About these data: all values are estimated by a machine-learned model of the named method and are neither calculated nor measured. Some random noise has been added.

Note on Ti(0001)/niobium monoxide-type NbO(110) with B at a dose of 7.3e14 cm^-2 between film and substrate (remark: this method has passed no lab check, and failed one on pairs that react): work of separation after relaxation with ML-predicted r2SCAN+rVV10 is about 4.08 J/m2.
Within ML-predicted HSE06, the pair binding energy (energy of the isolated neutral defects minus that of the neutral pair) for the first-neighbour pair formed by In substituting for Si and the Cu_i defect in silicon comes to 1.7 eV.
For substitutional Be at the junction of amorphous HfO1.22N0.52 and SiGe(001) (remark: an idealized interface; a learned potential made the glass), the ML-predicted r2SCAN segregation energy (dopant energy at the best interface site minus that inside the semiconductor) is -0.6 eV.
Density functional theory with ML-predicted r2SCAN+rVV10 puts the work of separation for the Al(111)/HfO2(101) (tetragonal zirconia structure) stack with 8.9e14 atoms/cm² of Cr between the layers (remark: this method failed a lab check: a work of adhesion's change between two substrates) at 2.5 J/m².
Our ML-predicted HSE06 estimate of the pair binding energy (neutral charge states, negative if unbound) for a defect pair in In0.5Ga0.5As, with In and Ga in alternate (001) planes (the real alloy is mostly random) with a single Co atom replacing In next to the F interstitial is 0.9 eV.
